# Machine-learning estimates for materials that may not exist (not simulated directly)

ML-r2SCAN meta-GGA run on amorphous Co58B34Ti8 (remark: a learned potential made the glass) finished: formation energy = -0.13 eV/atom
ML-r2SCAN+rVV10 run on amorphous Si40Ta30Cu25Mg5 oxide (remark: a learned potential made the glass) finished: formation energy = -2.70 eV/atom
ML-r2SCAN+rVV10 run on amorphous zinc aluminum tin oxide (Al/(Zn+Al+Sn) = 0.14, Sn/(Zn+Al+Sn) = 0.11) (remark: a learned potential made the glass) finished: formation energy = -1.85 eV/atom
ML-r2SCAN+rVV10 run on amorphous Lu₉Ag (remark: a learned potential made the glass) finished: formation energy = -0.02 eV/atom